* CaAs3 (space group P-1): ML-r2SCAN meta-GGA elastic stiffness constant C44 28.7 GPa
* Cs2BaSiO4 (space group P213): ML-r2SCAN meta-GGA elastic stiffness constant C44 15.0 GPa
* SrAlSi2 (space group Cmcm): ML-r2SCAN meta-GGA elastic stiffness constant C44 39.3 GPa
* Y2RuGa6 (space group P-3m1): ML-r2SCAN meta-GGA elastic stiffness constant C44 45.1 GPa
* AuGaS2 (space group I4/mmm): ML-r2SCAN+rVV10 and r2SCAN elastic stiffness constant C44 9.2 GPa
* La6Mn4Sn3Pt12 (space group P-62m): ML-r2SCAN meta-GGA elastic stiffness constant C44 36.4 GPa
* TeCa3Cu (space group Pm-3m): ML-r2SCAN meta-GGA elastic stiffness constant C44 18.8 GPa
* ScLuMo4 (space group P6/mmm): ML-r2SCAN meta-GGA elastic stiffness constant C44 45.6 GPa
* KSn (space group I41/acd): ML-r2SCAN meta-GGA elastic stiffness constant C44 7.2 GPa
* C12H24N2O6Bi2V (space group P1): ML-r2SCAN+rVV10 elastic stiffness constant C44 9.5 GPa
* C14H13NO3S (space group P-1): ML-r2SCAN+rVV10 elastic stiffness constant C44 6.9 GPa
* CuGaS2 (copper gallium sulfide) (space group C2/m): ML-r2SCAN meta-GGA elastic stiffness constant C44 26.5 GPa
* BaAuZnAl2 (space group I-4m2): ML-r2SCAN meta-GGA elastic stiffness constant C44 29.5 GPa
* LaTiC2 (space group Amm2): ML-r2SCAN meta-GGA elastic stiffness constant C44 62.4 GPa
* Na2NiPt7 (space group P-4m2): ML-r2SCAN meta-GGA elastic stiffness constant C44 59.1 GPa
* YCO (space group C2/m): ML-r2SCAN meta-GGA elastic stiffness constant C44 35.9 GPa
* Te5Mg4Zn (space group P4/mmm): ML-r2SCAN meta-GGA elastic stiffness constant C44 23.8 GPa
* AuRhSnSe3 (space group Cmcm): ML-r2SCAN meta-GGA elastic stiffness constant C44 14.5 GPa
* Ta9B16N25 (space group P3): ML-r2SCAN meta-GGA elastic stiffness constant C44 102.1 GPa
* ScPtGe (space group F-43m): ML-r2SCAN meta-GGA elastic stiffness constant C44 42.7 GPa
* Zr5V5Ge6Se2 (space group R3): ML-r2SCAN meta-GGA elastic stiffness constant C44 84.8 GPa
* Hf2Pd2InGa (space group I-42d): ML-r2SCAN meta-GGA elastic stiffness constant C44 67.5 GPa
* NbPd4Pt5 (space group P4/mmm): ML-r2SCAN meta-GGA elastic stiffness constant C44 85.4 GPa
* MgPdGaSi2 (space group I4mm): ML-r2SCAN meta-GGA elastic stiffness constant C44 23.2 GPa